Machine-learning estimates, not calculations

When P-6m2 NbN(10-10) on P-4m2 Si3Ge(210) [diamond structure (310)] is calculated with surrogate r2SCAN+rVV10 (remark: this method failed a lab check: work of separation), the work of separation is 1.5 J m⁻².
We ran surrogate r2SCAN+rVV10 on cubic SmRh(111)/GaSe(0001) [P-6m2] (remark: this method failed a lab check: work of separation) and found that its work of separation is 1.17 J m⁻².
We ran surrogate r2SCAN+rVV10 on trigonal Ta2C(10-10)/tetragonal TiAl(001) and found that its work of separation is 6.66 J m⁻².
When P21/m Pt6Si5(001) on Pnma SrY2O4(100) is calculated with surrogate r2SCAN+rVV10 (remark: this method failed a lab check: work of separation), the work of separation is 1.72 J m⁻².